Throughout this document, values are a machine-learned model's estimates of what the named functional would produce, not calculations or measurements. Some random noise has been added.

If surrogate r2SCAN is used for an overlayer of CoAl(110) on FeB-type ZrSi(111) with H at a coverage of 0.56 ML at the buried interface (remark: not checked against measurements), the resulting work of separation is 1.6 J/m².
The minimum segregation energy (interface minus semiconductor interior, at the most favourable site) for a substitutional S atom at the junction of HfW2 and Ge(001) (remark: an idealized interface), according to surrogate r2SCAN, is about -2.9 eV.
In surrogate HSE06, the neutral-pair binding energy (positive when the pair is more stable than its separate neutral parts) associated with Sb substituting for Si and an interstitial O atom on neighbouring sites in SiGe (F-43m) is about 0.79 eV.
For a pair of adjacent defects in zinc-blende BAs comprising one Si atom in place of a host As atom and the Sc-on-B substitution, the binding energy (cost of moving the two defects far apart, all species neutral) at the surrogate HSE06 level of theory is about 1.0 eV.
The surrogate HSE06 value of the stepwise interstitial binding energy for a monovacancy with four As substituted in its first shell in silicon after capturing one Sc atom in an interstitial position (remark: all defects neutral) is 2.0 eV.
Based on surrogate HSE06, the binding energy for substitutional Cl directly beside the vanadium interstitial in Ge (remark: all defects neutral) is estimated at 2.5 eV.
Estimated trap binding energy (last interstitial only, all species neutral, positive if trapped) for an interstitial Ru atom trapped by a vacancy decorated with four Ge on adjacent substitutional sites in Si (Fd-3m) (surrogate HSE06): 3.4 eV.
The entry for one Bi atom in place of a host Ge atom at the boundary between Ge(001) and a film of CaSi (remark: an idealized interface) records the surrogate r2SCAN segregation energy (minimum dopant energy over interface sites minus its energy within the semiconductor) as -1.31 eV.
The value we adopt for the surrogate HSE06 defect-pair binding energy (all species neutral, positive for attraction) of a pair of adjacent defects in SiGe comprising the Se-on-Si substitution and Hf at a site normally held by Si is 0.52 eV.
If surrogate r2SCAN+rVV10 is used for the Mo(110)/X1 oxyorthosilicate-type La2SiO5(-101) interface with 3.5 atoms/nm² of F (remark: this method failed a lab check: a work of adhesion's change between two substrates), the resulting work of separation is 1.39 J/m2.
The surrogate r2SCAN+rVV10 number for the relaxed work of separation of the Ti(0001)/AlF3(10-10) (rhombohedral trifluoride structure) boundary decorated with 2.5 atoms/nm² of S (remark: this method failed a lab check: a work of adhesion's change between two substrates) is 1.2 J/m2.
Surrogate HSE06 puts the total vacancy-dopant binding energy for a vacancy decorated with one Te and two Be on adjacent substitutional sites in silicon (remark: all defects neutral) at 5.9 eV.
Surrogate r2SCAN puts the interfacial dopant segregation energy for a substitutional Se atom placed at the Rh (fcc)-on-Si(111) interface (remark: an idealized interface) at -2.23 eV.
The surrogate HSE06 prediction for the trap binding energy (last interstitial only, all species neutral, positive if trapped) of a single Zn interstitial held at the vacancy-centred P4V cluster in silicon is 4.1 eV.
If surrogate r2SCAN is used for interstitial Al at the Si(001) face beneath a layer of YSe (remark: an idealized interface), the resulting segregation energy (final minus initial energy as the dopant leaves the semiconductor interior for the best interface site) is about -2.2 eV.
